Estimates for ideal, clean interfaces

Sr3GeO(010) [Pnma]/MgSiN2(010) [Pna2_1] interface by estimated r²SCAN+rVV10 => work of separation 1.64 J/m²
I41md NbP(001) on P6/mmm TiB2(10-12) by estimated r²SCAN+rVV10 => work of separation 3.9 J/m²